Approximate values from a learned model for known or invented materials (not simulated directly):

a-Si$_{27.7}$Zr$_{5.7}$O$_{66.7}$; ML-r2SCAN (remark: a learned potential made the glass); ΔE$_{form}$ -3.01 eV/atom